# Estimates from a network trained on simulations for real and hypothetical materials (not first-principles results)

Crystal & Space group & Theory & Reflectance (450 nm) [%] \\
\hline
orthorhombic Ir$_3$Mo$_2$B$_5$ & Imm2 & ML-DFT-r2SCAN & 51.4 \\
orthorhombic PdPt$_3$Y$_4$ & Pmm2 & ML-DFT-r2SCAN & 46.7 \\
rhombohedral InAuAg$_2$Ca$_4$ & R-3m & ML-DFT-r2SCAN & 41.3 \\
rhombohedral ZnAg$_4$Sn$_2$Ce & R-3m & ML-DFT-r2SCAN & 56.3 \\
monoclinic Ga$_3$Pt$_2$Ca$_2$As & Cm & ML-DFT-r2SCAN & 48.4 \\
CaCeTi2O6 & I-42m & ML-r²SCAN+U & 9.4 \\
orthorhombic CoZrSi$_2$ & Cmcm & ML-DFT-r2SCAN & 46.4 \\
In3AlBi4 & I-42m & ML-r²SCAN+rVV10 & 46.2 \\
monoclinic SnZnAg$_4$Sc$_2$ & C2/c & ML-DFT-r2SCAN & 46.0 \\
tetragonal Pt$_4$ScCa$_2$Ge$_3$ & P-4m2 & ML-DFT-r2SCAN & 41.6 \\
trigonal SiMgAg$_2$In$_2$ & P-3m1 & ML-DFT-r2SCAN & 69.5 \\
LaCu2Au3 & P4/mmm & ML-DFT-r2SCAN & 50.4 \\